| formula | symmetry | case | functional | remark | ionization potential [eV] |
|---|---|---|---|---|---|
| TmRbP4O12 | C2/c, monoclinic | (20-1)-oriented surface, from the bulk band edges | ML-hybrid DFT (HSE06) | 4f levels left out | 9.57 |
| LiInO2 | R-3m | (10-11) surface, from the bulk band edges | ML-DFT (r2SCAN) | - | 6.26 |
| yttrium molybdenum nitride (YMoN3) | P2_1/m, monoclinic | (001)-oriented surface, from the bulk band edges | ML-DFT (r2SCAN) | - | 6.16 |
| SrTiO3 (strontium titanate) | R-3, rhombohedral | (0001)-oriented surface, from the bulk band edges | ML-hybrid DFT (HSE06) | - | 4.18 |
| ThSiO4 (thorium silicate) | I4/mmm, tetragonal | (101)-oriented surface, from the bulk band edges | ML-hybrid DFT (HSE06) | - | 6.29 |
| LaBiHfO6 | P312 | (0001) surface, from the bulk band edges | ML-DFT (r2SCAN) | - | 5.71 |
| Zn2WO4 | P4122 | (101) surface, from the bulk band edges | ML-r2SCAN+U | - | 4.78 |
| Ba2HfS4 | I4/mmm | (110) surface, from the bulk band edges | ML-r2SCAN+rVV10 | - | 5.95 |
| rubidium gallium hydride (RbGaH4) | Cmcm, orthorhombic | (100)-oriented surface, from the bulk band edges | ML-DFT (r2SCAN) | - | 6.49 |
| Sc3GaO6 | Ia-3 | (110) surface, from the bulk band edges | ML-hybrid DFT (HSE06) | - | 6.82 |
| Ba2H2Se | P-3m1, trigonal | (10-14)-oriented surface, from the bulk band edges | ML-r2SCAN+rVV10 | - | 4.25 |
| ZnAs2 (zinc diarsenide) | P2_1/c, monoclinic | (110)-oriented surface, from the bulk band edges | ML-DFT (r2SCAN) | - | 4.57 |
| Li2ZnSiO4 (lithium zinc silicate) | I-4, tetragonal | (110)-oriented surface, from the bulk band edges | ML-hybrid DFT (HSE06) | - | 7.99 |
| Cs2WS4 (cesium tetrathiotungstate) | Pnma, orthorhombic | (001)-oriented surface, from the bulk band edges | ML-r2SCAN+rVV10 | - | 5.23 |
| calcium phosphide (Ca5P8) | C2/m, monoclinic | (131)-oriented surface, from the bulk band edges | ML-DFT (r2SCAN) | - | 4.44 |
| BaCuO2 | Cmcm | (100) surface, from the bulk band edges | ML-hybrid DFT (HSE06) | - | 4.19 |